Estimates, from a fitted model

ML-estimated band-gap energy [electron-volts]:
Li3V2PSe11, 1.21
Na2Er2Zn3Bi6S16, 1.47
Ba2ZnMoS6, 1.52
Na2HfGeO5, 5.09
SrBrCl [#62], 6.67
Zr0.97Nb0.03BrN, 2.42
YZnSAs, 1.58
Ce3Si2IO8, 3.39
AgPPbSe3, 1.68
K3Nb2PSe11, 1.58
CaLa2ZnO5, 4.73
F7Re3S7, 1.67
LiAlGe3Sb2Te8, 0.74
K3NaSn1.8Ge1.2Se8 [P4/nbm], 2.12
Sc2Bi(NO4)3, 3.58
Ga2Te2.81O0.19, 1.06
TmP5S14 [#15], 2.86
Yb2BaS4, 2.43
Ga1.99Cu0.01O3, 4.85
Si0.05Ge0.95, 0.77
K3.95Cs0.05Hf3S14, 2.62
PrZnFeO4, 2.12
ErKTe4, 0.93
Al0.85Sc0.15Cl3, 5.78